Estimates for ideal, clean interfaces

| compound | method | remark | work of separation W_sep [J/m2] |
|---|---|---|---|
| cubic LiBr(100) with a cubic MgCu2(100) overlayer | ML-r2SCAN+rVV10 | this method failed a lab check: work of separation | 0.4 |
| F-43m BeS(100) on Fm-3m Mg2Sn(110) | ML-r2SCAN+rVV10 | - | 0.79 |
| Fm-3m K2SnCl6(110) on P42/mnm RuIn3(101) | ML-r2SCAN+rVV10 | - | 0.9 |
| tetragonal NdOBr(001) with a tetragonal AlInAs2(100) [zincblende (110)] overlayer | ML-r2SCAN+rVV10 | - | 0.27 |
| rhombohedral RbErO2(10-14) with a monoclinic PbTi3O7(001) overlayer | ML-r2SCAN+rVV10 | - | 1.64 |
| Ir(001)/ZnTiO3(10−14) (ilmenite structure) interface | ML-r2SCAN+rVV10 | this method failed a lab check: a work of adhesion's change between two substrates | 1.54 |
| tetragonal CuInSe2(110) with a hexagonal Zr5Ge3(10-10) overlayer | ML-r2SCAN+rVV10 | this method failed a lab check: work of separation | 2.53 |
| Fm-3m NiSi2(110) on Pnma Ni2Si(100) | ML-r2SCAN+rVV10 | - | 3.08 |
| cubic Na(100) with a tetragonal Zr2Si(211) overlayer | ML-r2SCAN+rVV10 | - | 1.07 |
| orthorhombic InPO4(011) with a hexagonal GaN(11-20) overlayer | ML-r2SCAN+rVV10 | - | 1.08 |
| cubic PbSe(100) with a tetragonal CuGaS2(110) overlayer | ML-r2SCAN+rVV10 | - | 0.49 |
| tetragonal CuAu(110) with a cubic NdHg(111) overlayer | ML-r2SCAN+rVV10 | - | 2.32 |
| tetragonal YB4(100) with an orthorhombic VB(010) overlayer | ML-r2SCAN+rVV10 | - | 2.94 |
| P6/mmm HfB2(10-11) on P-62m TaN(10-11) | ML-r2SCAN+rVV10 | - | 3.54 |
| Fm-3m GdSb(100) on P3221 SiO2(01-11) | ML-r2SCAN+rVV10 | this method failed a lab check: work of separation | 1.54 |
| orthorhombic NiSb2(101) with a trigonal Ni2In3(01-11) overlayer | ML-r2SCAN+rVV10 | - | 1.64 |
| trigonal Se(10-10) with a monoclinic In2Ge2O7(010) overlayer | ML-r2SCAN+rVV10 | - | 0.54 |
| Cmcm TaB(010) on P6/mmm TaB2(10-11) | ML-r2SCAN+rVV10 | - | 4.55 |
| cubic Co2MnGe(100) with a hexagonal Ti(10-10) overlayer | ML-r2SCAN+rVV10 | - | 5.12 |
| orthorhombic Ca2Al2O5(110) with an orthorhombic IrSi(101) overlayer | ML-r2SCAN+rVV10 | this method failed a lab check: work of separation | 1.46 |
| P63/mmc Mg(0001) on R-3m B13C2(01-15) | ML-r2SCAN+rVV10 | - | 2.86 |
| cubic ZnTe(100) with an orthorhombic Rh2S3(100) overlayer | ML-r2SCAN+rVV10 | - | 1.06 |
| HfO2(110) (Pca21) with an orthorhombic Ge2ON2(110) overlayer | ML-r2SCAN+rVV10 | - | 2.22 |
| cubic Ge(111) with a tetragonal AgGaSe2(101) overlayer | ML-r2SCAN+rVV10 | - | 1.13 |
| cubic TbHg(110) with an orthorhombic WTe2(001) overlayer | ML-r2SCAN+rVV10 | - | 1.19 |
| tetragonal IrO2(110) with a tetragonal TaMoN(001) overlayer | ML-r2SCAN+rVV10 | - | 3.43 |
| cubic MgCu2(100) with a hexagonal TaGe2(10-10) overlayer | ML-r2SCAN+rVV10 | - | 2.72 |
| Pm-3m AuZn(110) on Fm-3m ScN(100) | ML-r2SCAN+rVV10 | this method failed a lab check: work of separation | 1.25 |
| tetragonal Sm2O2Te(101) with a tetragonal NbP(001) overlayer | ML-r2SCAN+rVV10 | this method failed a lab check: work of separation | 2.05 |
| P6/mmm NbAu2(10-11) on I41/amd Mo2N(101) | ML-r2SCAN+rVV10 | - | 4.06 |
| cubic Nb3Sn(100) with a hexagonal Dy(10-10) overlayer | ML-r2SCAN+rVV10 | - | 2.9 |
| cubic RuAl(100) with a cubic MgCu2(100) overlayer | ML-r2SCAN+rVV10 | - | 3.95 |